{"compound": "In(001) [I4/mmm]/LaAsTe(001) [Pnma] stack", "method": "ML-r2SCAN+rVV10", "interface dipole barrier [eV]": 0.2}